crystal & symmetry & system & theory & remark & result \\
\hline
AgLa$_{2}$Sn$_{2}$ & P6$_{1}$22 & neutral Ag vacancy (V$_{Ag}$), Ag-rich limit & ML-DFT-r2SCAN & - & formation enthalpy 0.78 eV \\
AlAs0.625Sb0.375/GaAs0.375P0.625 on InP(001) & - & - & ML-HSE06+SOC & this method failed a lab check & CBM of the second layer relative to the first layer -0.36 eV \\
Ba$_{3}$CoMn$_{2}$O$_{9}$ & C2/m & - & ML-r2SCAN+U & - & shear modulus μ 60 GPa \\
In (101) on top of rhombohedral trifluoride-structured AlF$_{3}$ (11$\bar{2}$0) & - & - & ML-r2SCAN+rVV10 & this method failed a lab check & interfacial cleavage energy 0.21 J/m^2 \\
amorphous Ca$_{0.7}$Ta$_{0.3}$O$_{1.45}$ deposited on GaN & - & - & ML-r2SCAN with hybrid band edges & a learned potential made the glass; this method failed a lab check & CBM of the insulator relative to the semiconductor 1.65 eV \\
amorphous Ta$_{0.82}$Hf$_{0.1}$La$_{0.08}$O$_{x}$ & - & - & ML-r2SCAN+rVV10 & a learned potential made the glass & E 93 GPa \\
SnSr$_{5}$Te$_{6}$ & C2/m & - & ML-DFT-HSE06 & - & electronic dielectric constant 6.44 \\
B$_{2}$Ni$_{13}$Th$_{3}$(10$\bar{1}$1) surface & P6/mmm & - & ML-DFT-r2SCAN & - & workfunction 3.92 eV \\
Te$_{4}$Zr$_{3}$ & P$\bar{4}$3m & - & ML-r2SCAN+rVV10 & - & bulk modulus B 72 GPa \\
amorphous Nb88La12 oxynitride with 42% N & - & - & ML-r2SCAN+rVV10 & a learned potential made the glass & E 116 GPa \\
AlGaN$_{2}$ (0001)/HfNi$_{2}$Si$_{2}$ interface & - & - & ML-DFT-r2SCAN & - & interface energy per unit area 0.37 J/m^2 \\
Zr5TiMoAu5N3 & P-62m & - & ML-DFT-r2SCAN & - & estimated band gap 0.00 eV \\
ErNaO$_{2}$ & C2/c & Mg substitutional on Na (Mg$_{Na}$), at the chemical potential limit most favorable to the defect & ML-r2SCAN with HSE06 band edges & further charges may be stable & energy of defect formation with the Fermi level at the gap centre -0.39 eV \\
β-AlGaO3/β-AlIn0.5Ga0.5O3 on β-In0.25Ga1.75O3(001) & - & - & an ML model of a dielectric-dependent hybrid+SOC & this method failed a lab check & CBM of the second layer relative to the first layer -0.61 eV \\
Cr (110) on top of Sn-terminated orthorhombic perovskite-structured CaSnO$_{3}$ (010) & - & - & ML-r2SCAN+rVV10 with HSE06 band edges & - & n-type SBH 0.63 eV \\
amorphous Zn$_{0.72}$Hf$_{0.18}$Ga$_{0.1}$O$_{x}$ & - & - & ML-DFT-r2SCAN & a learned potential made the glass & static k value 14.3 \\